formula	symmetry	system	functional	result
Ta2NbRh	Ama2	-	ML-r2SCAN	optical dielectric constant (real part, 633 nm) -3
KNaCa2SnS5	C2/m	-	ML-r2SCAN+rVV10	θ_Debye 347 K
Sr3Te2S	P-3m1	(01-11) slab, from the bulk band edges	ML-r2SCAN+rVV10	conduction band minimum below the vacuum level 2.5 eV
CuGe4O9	P321	-	ML-r2SCAN	electron effective mass along c 7 m_e